Machine-learning estimates, not calculations

Task: estimate the ML-DFT-HSE06 result for a defect pair of Ga replacing Zn and a C interstitial defect in wurtzite ZnO (space group P6₃mc, #186).
Answer: binding energy (positive if they attract) (between neutral defects) 0.06 eV

Task: estimate the estimated DFT-HSE06 result for diffusion of C-site K via C vacancies in SiC (space group F4̄3m, #216) (3C, q=+1).
Answer: migration barrier 4.53 eV

Task: estimate the ML-estimated DFT-HSE06 result for a defect pair of Zr replacing Si and a Mn interstitial defect in β-Si₃N₄ (space group P6₃/m, #176) (remark: shallow levels aren't counted).
Answer: transition level above valence band (+2/+1) 1.58 eV

Task: estimate the ML-predicted DFT-HSE06 result for a defect pair of Na replacing B and Nb replacing B in h-BN.
Answer: binding energy (positive if they attract) (Na_B(-2) + Nb_B(+1) → Na_B–Nb_B(-1)) 2.64 eV

Q: What does surrogate DFT-HSE06 give for a defect pair of Nb replacing Si and Re replacing Si in quartz (SiO₂) (space group P3₂21, #154)?
A: The binding energy (positive if they attract) (Nb_Si(+1) + Re_Si(+2) → Nb_Si–Re_Si(+3)) is -1.33 eV.

Task: estimate the ML-predicted DFT-HSE06 result for a defect pair of K replacing Mo and Nb replacing Mo in molybdenite (MoS₂) (space group P6₃/mmc, #194) (remark: shallow levels aren't counted).
Answer: transition level above valence band (-1/-2) 0.72 eV

Task: estimate the ML-predicted DFT-HSE06 result for a defect pair of Ca replacing Hf and a C interstitial defect in monoclinic HfO₂.
Answer: binding energy (positive if they attract) (Ca_Hf(-2) + C_i(+1) → Ca_Hf–C_i(-1)) 1.14 eV

Task: estimate the ML-predicted DFT-r2SCAN result for diffusion of Ga-site Zr via Ga vacancies in GaP (space group F4̄3m, #216) (zinc-blende, q=-2).
Answer: migration barrier 2.16 eV

Task: estimate the ML-estimated DFT-HSE06 result for a defect pair of Ta replacing Ga and W replacing Ga in cubic GaAs.
Answer: binding energy (positive if they attract) (Ta_Ga(0) + W_Ga(+1) → Ta_Ga–W_Ga(+1)) 0.36 eV

Task: estimate the estimated DFT-HSE06 result for a defect pair of a F interstitial defect and a K interstitial defect in diamond-cubic Ge.
Answer: binding energy (positive if they attract) (between neutral defects) 1.33 eV

Q: What does ML-DFT-HSE06 give for a Ge-vacancy complex in diamond cubic Si?
A: The binding energy (positive if they attract) (Ge_Si(0) + v_Si(-2) → Ge_Si–v_Si(-2)) is 0.39 eV.

Q: What does ML-DFT-HSE06 give for a gallium divacancy in wurtzite GaN (remark: shallow levels aren't counted)?
A: The transition level above valence band (-2/-3) is 2.5 eV.

Q: What does ML-estimated DFT-HSE06 give for a defect pair of Hf replacing Cu and N replacing O in cuprite (Cu₂O)?
A: The binding energy (positive if they attract) (between neutral defects) is 2.05 eV.

Task: estimate the ML-DFT-HSE06 result for Ag on Al's site next to Zr on Al's site in alpha-Al2O3 (space group R-3c).
Answer: binding energy (positive if they attract) (Ag_Al(-2) + Zr_Al(0) → Ag_Al–Zr_Al(-2)) 0.38 eV

Task: estimate the ML-DFT-HSE06 result for B on Mg's site next to interstitial vanadium (V, which isn't a vacancy) in MgO (space group Fm-3m) (remark: shallow levels aren't counted).
Answer: transition level above valence band (+1/0) 5.31 eV

Task: estimate the ML-estimated DFT-HSE06 result for Ti on W's site next to interstitial Cu in 2H-WSe2 (space group P63/mmc) (remark: shallow levels aren't counted).
Answer: transition level above valence band (0/-1) 0.29 eV